These calculated values have been blurred a little, so none is exact

We ran approximate DFT-HSE06 on a pair made of a native nitrogen interstitial and a substitutional silicon impurity at the gallium site in gallium mononitride and found that its association energy for Si_Ga^• + N_i^× → (Si_Ga-N_i)^• (positive if bound) is 1.15 eV.
When a pair made of a native oxygen interstitial and a substitutional titanium impurity at the hafnium site in baddeleyite-type hafnium(IV) oxide is calculated with approximate DFT-HSE06, the association energy for Ti_Hf′′ + O_i′′ → (Ti_Hf-O_i)′′′′ (positive if bound) is -0.08 eV.